ML-r2SCAN predicts that MgO8S2Sn (C2/m) has a compression modulus of 62 GPa.
ML-r2SCAN+rVV10 with HSE06 band edges predicts that cubic Xe(100)/trigonal GeO2(10-10) has a barrier height for holes going from Xe to GeO2 of 1.79 eV.
ML-r2SCAN+U+rVV10 gives Cl6GaKU (P-31c) a hole effective mass of 6.3 m_e.
ML-r2SCAN gives BaNi6Ga4 (P-6m2) a compression modulus of 122 GPa.
ML-r2SCAN+rVV10 predicts that Al3Sc(111)/Mo-ended MoB2(0001) (rhombohedral MoB2 type) (remark: this method failed a lab check) has a separation work of 4.02 J m-2.
ML-r2SCAN+rVV10 predicts that amorphous W46Zr33Ge21 oxide (remark: a learned potential made the glass) has a formation energy per atom (E_form) of -2.54 eV/atom.
ML-r2SCAN+rVV10 with HSE06 band edges predicts that the 1L-GeS/Cu3Au(111) interface (remark: this method failed a lab check) has a Schottky barrier height for electrons of 1.06 eV.
ML-PBEsol+U gives CCaO5Te (Pbca) an ion-clamped dielectric constant of 3.54.
ML-r2SCAN gives Nb2TaTe8V (P-1) a G of 16.5 GPa.
ML-r2SCAN with HSE06 band edges gives the point defect Cd_Pb in PZT 80/20 (P3_1) (remark: further charges may be stable) a (0/+) level relative to the valence band maximum of 0.49 eV.
ML-r2SCAN+rVV10 gives Sr2CdBiSb (Cmc21) a compression modulus of 35.3 GPa.
an ML model of the study of adsorption in HSE06+D4 (starting from r2SCAN's structures) gives the AlNi2Sn2 (10-10) surface (P-3m1) a ΔE_ads of H (HSE06-D4) of -0.35 eV.
ML-r2SCAN+rVV10 with HSE06 band edges gives the 1L-SnS2/Cu(111) interface (remark: this method failed a lab check) a Schottky barrier height for electrons of 0.25 eV.
ML-r2SCAN gives the Mn5O12PdScZn (100) surface (P4_2/nnm) (from the bulk band edges) an E_vac − E_VBM of 5.29 eV.
ML-r2SCAN predicts that the O23Pb8Ti8 (201) surface (Pm) has an E_vac − E_VBM of 3.90 eV.
ML-r2SCAN with HSE06's shift gives a-(SiO2)0.725(ZrO2)0.176(La2O3)0.06(Al2O3)0.038 (remark: a learned potential made the glass; this method failed a lab check) a predicted Tauc gap of 6.02 eV.
an ML model of the study of adsorption in HSE06 (starting from r2SCAN's structures) predicts that the Co3CuIn2Zr2 (112) surface (P-4m2) has an energy of adsorption of CO from the Heyd–Scuseria–Ernzerhof (HSE06) functional of -2.30 eV.
ML-r2SCAN+rVV10 with HSE06 band edges predicts that orthorhombic CaTiO3(001)/X1-La2SiO5(10-1) has a barrier height for holes going from CaTiO3 to La2SiO5 of -0.20 eV.
ML-RPBE gives the MgPd5Ti4 (001) surface (P4/mmm) a ΔE_ads(OH) at the RPBE level of -1.27 eV.
ML-HSE06 gives a-(SiO2)0.452(Al2O3)0.19(MgO)0.357 (remark: a learned potential made the glass) a predicted gap with tail states of 5.34 eV.
ML-r2SCAN+rVV10 predicts that the MoO6W (100) surface (Amm2) has an E_vac − E_VBM of 7.92 eV.
ML-r2SCAN+rVV10 with HSE06 band edges predicts that tetragonal Cs2HgO2(001)/hexagonal InN(11-20), lattice match 4 has a barrier height for holes going from Cs2HgO2 to InN of -0.63 eV.
ML-r2SCAN+rVV10 gives amorphous Ba66Si20Ta14 oxide (remark: a learned potential made the glass) a Young's modulus of 48.2 GPa.
ML-r2SCAN+rVV10 gives tetragonal SnO2(100) grown on bcc W(111), lattice match 3 (remark: this method failed a lab check) an ideal work of separation (W_sep) of 3.40 J m-2.